Approximate values: calculated results with some random noise added.

Approximate LDA (VASP, on a learned potential's structure, grain ang: 14, relaxed ang: 3) predicts the segregation energy normalised per defect for a (10-14) grain boundary in Ru, second form, with O in hole 2 to be about -2.14 eV.
With exchange and correlation described by approximate r2SCAN (VASP, on a learned potential's structure, cutoff ev: 450, mesh ang: 32, semicore: True), the segregation energy normalised per defect for the Ru(10-14) GB with C_i at site 1 is about -1.86 eV.
The table lists the approximate LDA (Quantum ESPRESSO, on a learned potential's structure) segregation energy normalised per defect for a (10-11) grain boundary in Ru with S in hole 1 and S for its tight atom as -1.0 eV.
We report the approximate DFT (r2SCAN) segregation energy normalised per defect for a Σ7 twist (0001) grain boundary in Ru with O in hole 1 and P for its roomy atom as about -1.4 eV.
